At the ML-r²SCAN level, amorphous W38Zn19Te43 (remark: a learned potential made the glass) shows a static dielectric constant of 18.9. At the ML-r²SCAN level, Cs8Na4Gd3ScH4F20 [No. 2] shows a predicted band gap of 4.00 eV. At the ML-r²SCAN+D3 level, amorphous Sb29Se15Te47S9 (remark: a learned potential made the glass) shows a predicted gap without tail states of 1.00 eV. According to ML-r²SCAN with HSE06 band edges, Au3Cu on c-BN(001) (remark: this method failed a lab check) has an electron barrier of 3.42 eV. At the ML-r²SCAN level, Li4TlF7 [F-43m] shows an electron effective mass of 0.92 m_e. At the ML-r²SCAN+rVV10 level, a CaLaON(101) slab [No. 123] shows an ionization potential of 2.71 eV. At the ML-r²SCAN level, LaGd2Ir2Sn7 [No. 65] shows a formation energy of -0.65 eV/atom. According to ML-r²SCAN, Ag8TaV7O24 [No. 146] has an electronic permittivity of 5.84.